Neural-network predictions for materials that may not exist (not first-principles results)

CoMn(BiO4)F2 (P21/c), (021) surface / ML-r2SCAN+U / mean tensile surface stress (τ11 + τ22)/2 0.7 N/m